Hg0.5625Zn0.4375S/MgS heterojunction (substrate: Si0.4375Ge0.5625(110))
functional: ML-HSE06 + SOC
remark: this method failed a lab check
band offset VBM(Hg0.5625Zn0.4375S) − VBM(MgS): 1.37 eV

In0.1875Ga0.8125As/Zn0.25Mg0.75S heterojunction (substrate: GaP(001))
functional: ML-HSE06 + SOC
remark: this method failed a lab check
band offset VBM(In0.1875Ga0.8125As) − VBM(Zn0.25Mg0.75S): 2.46 eV

InN/In0.125Al0.875N heterojunction (substrate: In0.125Al0.875N(0001))
functional: ML-HSE06 + SOC
remark: this method failed a lab check
band offset VBM(InN) − VBM(In0.125Al0.875N): 1.32 eV

In0.5Al0.5P/GaN on GaP(001)
functional: ML-HSE06 + SOC
remark: this method failed a lab check
band offset VBM(In0.5Al0.5P) − VBM(GaN): 0.22 eV

Al0.5625Ga0.4375N/In0.25Ga0.75N heterojunction (substrate: Al0.0625Ga0.9375N(0001))
functional: ML-HSE06 + SOC
remark: this method failed a lab check
band offset VBM(Al0.5625Ga0.4375N) − VBM(In0.25Ga0.75N): -0.64 eV

In0.25Ga0.75As0.3125Sb0.6875/Zn0.0625Cd0.9375Se heterojunction (substrate: In0.482Al0.518As(001))
functional: ML-HSE06 + SOC
remark: this method failed a lab check
band offset VBM(In0.25Ga0.75As0.3125Sb0.6875) − VBM(Zn0.0625Cd0.9375Se): 1.42 eV

GaAs0.625P0.375/AlAs0.5P0.5 heterojunction (substrate: In0.125Ga0.875As(001))
functional: ML-HSE06 + SOC
remark: this method failed a lab check
band offset VBM(GaAs0.625P0.375) − VBM(AlAs0.5P0.5): 0.63 eV

Zn0.25Mg0.75S0.4375Te0.5625/GaAs0.3125Sb0.6875 heterojunction (substrate: GaAs0.25Sb0.75(110))
functional: ML-HSE06 + SOC
remark: this method failed a lab check
band offset VBM(Zn0.25Mg0.75S0.4375Te0.5625) − VBM(GaAs0.3125Sb0.6875): -1.48 eV

Zn0.8125Cd0.1875S0.25Se0.75/ZnS0.6875Te0.3125 heterojunction (substrate: Ge(110))
functional: ML-HSE06 + SOC
remark: this method failed a lab check
band offset VBM(Zn0.8125Cd0.1875S0.25Se0.75) − VBM(ZnS0.6875Te0.3125): -0.44 eV

GaAs/Al0.1875Ga0.8125As heterojunction (substrate: AlAs(001))
functional: ML-HSE06 + SOC
remark: this method failed a lab check
band offset VBM(GaAs) − VBM(Al0.1875Ga0.8125As): 0.12 eV

In0.125Al0.875As/GaAs0.125P0.875 heterojunction (substrate: AlP(001))
functional: ML-HSE06 + SOC
remark: this method failed a lab check
band offset VBM(In0.125Al0.875As) − VBM(GaAs0.125P0.875): 0.14 eV

InAs0.25P0.75/In0.625Al0.375As0.75Sb0.25 heterojunction (substrate: AlAs(001))
functional: ML-HSE06 + SOC
remark: this method failed a lab check
band offset VBM(InAs0.25P0.75) − VBM(In0.625Al0.375As0.75Sb0.25): -0.54 eV